Estimates, from a fitted model

ML-estimated average atomic volume [Å³/atom]
Nd5Si2P2 is 25.6
BHf₃MgO is 15.53
LiNbSe₂F is 17.63
ErNi₂Ge is 15.26
Zn₆As₄H₁₄O₂₃ [P1̄, #2] is 10.32
SrDy₂CoO₅ [Immm, #71] is 13.19
RbNdTe₂O₆ is 17.98
ErSeCl is 27.9
As₂P₁₀C₁₉O₉ is 17.07
BaCrSi₃.₉₉Ge₀.₀₁O₁₀ is 14.25
AlGa₃S₂Cl₅N is 23.8
Ce₂Zr₃ [P6₃/mmc, #194] is 26.9
Cr₇N₁₂O₂ is 9.44
CdC₄BrS₄ is 22.2
C₆F₈N₃Se₂ is 14.35
Sr₃Sm₂B₄O₁₂ [Pna2₁, #33] is 12.58
LiHfPO₅ is 11.61
Sm₃Ni₈Ge₄ is 15.46
BaH5C7PO5 is 11.55
SbTeH₉C₃OF₄ is 11.94
K5SiAs3 is 31.1
Rb₂P₃MoSeC₃ [I4₁/amd, #141] is 24.7
Ca₀.₄Ba₀.₆Ga₄Se₇ is 25.8
ZnCuNi₂O₄ is 9.70